# Neural-network predictions for known or invented materials (not first-principles results)

- Pm-3m TiRe(110) on Aea2 Si2CN4(100): ML-r²SCAN+rVV10 (remark: this method failed a lab check) ideal work of separation 2.52 J m⁻²